Estimates for ideal, clean interfaces

formula & functional & remark & ideal work of separation [J/m²] \\
\hline
hexagonal C (0001) on a rhombohedral Fe$_{2}$O$_{3}$ (01$\bar{1}$2) substrate & surrogate r2SCAN+rVV10 & this method failed a lab check: work of separation & 0.27 \\